Neural-network predictions for possibly hypothetical materials:

Q: What does ML-r2SCAN give for Zn in dilute solid solution in Rh?
A: The heat of solution from its element is -0.6 eV.

Task: estimate the ML-r2SCAN result for Si in dilute solid solution in Ga in #194.
Answer: heat of solution from its element 0.7 eV

Q: What does ML-r2SCAN give for Ti in dilute solid solution in Pt?
A: The heat of solution from its element is -4.1 eV.

Q: What does ML-r2SCAN give for Mg in dilute solid solution in Ag?
A: The heat of solution from its element is -0.6 eV.